{"compound": "BaTiO3(100) [P4mm]/InAs(110) [F-43m] junction", "method": "ML-r²SCAN+rVV10 with HSE06 band edges", "valence band step from InAs to BaTiO3 [eV]": -2.36}
{"compound": "RbAs3O8", "space_group": "P2_1/c", "method": "ML-r2SCAN", "shear modulus [GPa]": 36.4}
{"compound": "NSi", "space_group": "P2_13", "system": "N vacancy (Va_N) diffusion, path: the easiest", "method": "ML-HSE06 on a learned potential's paths", "migration barrier [eV]": 2.61}
{"compound": "Ge17Se65Te18 glass", "method": "an ML model of a learned potential", "mass per unit volume [g cm⁻³]": 4.37}
{"compound": "AlTa4Te8", "space_group": "F-43m", "method": "ML-r²SCAN+rVV10", "remark": "without LO-TO splitting", "highest phonon wavenumber at q = 0 (without LO–TO splitting) [1/cm]": 288}
{"compound": "Sn", "space_group": "I4/mmm", "system": "dilute Zr solute", "method": "ML-r2SCAN", "E_sol relative to the pure solute element [eV]": 0.17}
{"compound": "amorphous Hf73Ti27 oxide", "method": "ML-r²SCAN+rVV10", "remark": "a learned potential made the glass", "Young's modulus of elasticity [GPa]": 144}
{"compound": "single-layer InSe in contact with Cu(110)", "method": "ML-r²SCAN+rVV10 with HSE06 band edges", "remark": "this method failed a lab check", "electron Schottky barrier [eV]": 0.18}
{"compound": "(10-14) Ti4CdS8 surface", "space_group": "R-3m", "method": "ML-r2SCAN", "work function φ [eV]": 5.13}
{"compound": "Cd3Cu2P10", "space_group": "P3_221", "method": "ML-r²SCAN+rVV10", "electron effective mass m* [m_0]": 0.39}
{"compound": "SnZn2SiP4", "space_group": "I-4", "system": "vacant Sn site (Va_Sn)", "method": "ML-HSE06", "remark": "further charges may be stable", "transition level ε(+/0) measured from the VBM [eV]": 0.87}
{"compound": "ScAlCo5TeSe8", "space_group": "Imm2", "method": "ML-r2SCAN", "room-temperature resistivity [micro-ohm cm]": 123}
{"compound": "InZnTi4N2", "space_group": "P-6m2", "method": "ML-r2SCAN", "E_form [eV per atom]": -1.15}
{"compound": "GaCoO3", "space_group": "Pna21", "system": "(110) surface", "method": "an ML model of the study of adsorption in HSE06+D4 (starting from r²SCAN+rVV10's structures)", "adsorption energy ΔE_O calculated with HSE06+D4 [eV]": 2.38}
{"compound": "As5S84Si11 glass", "method": "an ML model of a learned potential", "mass per unit volume [g cm⁻³]": 1.95}
{"compound": "GaCuPdMg", "space_group": "F-43m", "method": "ML-r2SCAN", "K0 [GPa]": 119}
{"compound": "Hf3Y on amorphous HfO2", "method": "ML-r2SCAN", "remark": "a learned potential made the glass; this method failed a lab check", "gate electrode EWF [eV]": 3.35}
{"compound": "Ge47S45Si8 glass", "method": "ML-HSE06", "remark": "a learned potential made the glass", "predicted energy gap excluding band tails [eV]": 1.94}
{"compound": "I4/mcm Ta2Ni(101) on Pnma NiSi(001), fit 2", "method": "ML-r²SCAN+rVV10", "remark": "this method failed a lab check", "W_sep [J m⁻²]": 4.75}
{"compound": "Cs3La2Ti2In10Pd2Au9", "space_group": "P-42m", "method": "ML-r2SCAN", "plasma energy [eV]": 2.78}
{"compound": "TaHo3Na4O9", "space_group": "C2", "method": "ML-r2SCAN", "low-frequency dielectric constant": 14.0}
{"compound": "TiAl contact to BP(001)", "method": "ML-r2SCAN", "interface energy [J m⁻²]": 0.93}
{"compound": "Y5Os4Ag", "space_group": "P4/mmm", "system": "Ag and Os on each other's sites, charge: 0", "method": "ML-r2SCAN", "E_f (close antisite pair) [eV]": -0.09}
{"compound": "MgCO3(10-14) [R-3c] with a Ga2AsP(001) [P-4m2] [zincblende (100)] overlayer", "method": "ML-r²SCAN+rVV10", "remark": "this method failed a lab check", "W_sep [J m⁻²]": 0.44}